Estimated by a model fitted to DFT

## P-4m2 AlInAs2(100) [zincblende (110)]/P2_1/c As2Se3(010) stack
ML-estimated r²SCAN+rVV10 results
work per unit area to separate the interface into two free surfaces: 0.46 J/m²

## I-4 Ni3P(110)/F-43m BeS(100) stack
ML-estimated r²SCAN+rVV10 results
remark: this method failed a lab check: work of separation
work per unit area to separate the interface into two free surfaces: 1.13 J/m²

## Pm-3m SrTl(111)/Pnma GdScO3(110) stack
ML-estimated r²SCAN+rVV10 results
remark: this method failed a lab check: work of separation
work per unit area to separate the interface into two free surfaces: 1.34 J/m²

## Cmcm Al2TiO5(011)/Fd-3m Ge(111) stack
ML-estimated r²SCAN+rVV10 results
work per unit area to separate the interface into two free surfaces: 0.48 J/m²

## P6_3/mmc Co(0001)/F-43m SiGe(110) stack
ML-estimated r²SCAN+rVV10 results
remark: this method failed a lab check: work of separation
work per unit area to separate the interface into two free surfaces: 3.08 J/m²

## Fm-3m Ni(100)/Fm-3m MnO(100) stack
ML-estimated r²SCAN+rVV10 results
remark: this method failed a lab check: work of separation
work per unit area to separate the interface into two free surfaces: 1.6 J/m²

## I-43d Y2C3(110)/P4/nmm BiOI(001) stack
ML-estimated r²SCAN+rVV10 results
remark: this method failed a lab check: work of separation
work per unit area to separate the interface into two free surfaces: 1.13 J/m²

## P6_3/mmc PtSn(10-10)/I4/mmm K2MgH4(001) stack
ML-estimated r²SCAN+rVV10 results
remark: this method failed a lab check: work of separation
work per unit area to separate the interface into two free surfaces: 0.69 J/m²

## Pm-3m TbHg(100)/Cmcm ZrGe2(021) stack
ML-estimated r²SCAN+rVV10 results
work per unit area to separate the interface into two free surfaces: 2.57 J/m²

## P21212 Pd7Se4(010) on Fm-3m Co2FeAl(111)
ML-estimated r²SCAN+rVV10 results
work per unit area to separate the interface into two free surfaces: 3.11 J/m²

## Pm-3m HfRu(111)/R-3m RbDyO2(0001) stack
ML-estimated r²SCAN+rVV10 results
remark: this method failed a lab check: work of separation
work per unit area to separate the interface into two free surfaces: 0.43 J/m²

## R-3m KLaO2(0001)/Pnma GeSe(100) stack
ML-estimated r²SCAN+rVV10 results
work per unit area to separate the interface into two free surfaces: 0.23 J/m²

## P4/mbm V3B2(110)/Im-3m Cr(110) stack
ML-estimated r²SCAN+rVV10 results
work per unit area to separate the interface into two free surfaces: 6.52 J/m²

## Cmcm BaPd(010)/P3_112 V6C5(0001) stack
ML-estimated r²SCAN+rVV10 results
work per unit area to separate the interface into two free surfaces: 1.85 J/m²

## Pnma NdScO3(100)/Pna2_1 BiInO3(100) stack
ML-estimated r²SCAN+rVV10 results
work per unit area to separate the interface into two free surfaces: 2.57 J/m²

## P4_2/mnm RuO2(100)/I-42d CdSnAs2(101) stack
ML-estimated r²SCAN+rVV10 results
remark: this method failed a lab check: work of separation
work per unit area to separate the interface into two free surfaces: 0.65 J/m²